Estimates, from a fitted model

# ML-estimated formation enthalpy [eV per atom]
Sr3Tb2Ga2Sn2O13 | -2.9
Cs8Ba3Cu2Cl18 | -2.2
Rb3O11 | -0.63
B10H7 | -0.07
LaHf2 | -0.04
Sr11P6O10 | -2.5
SiPbBr6 | -0.9
Ba5Zr3I2F32 | -3.5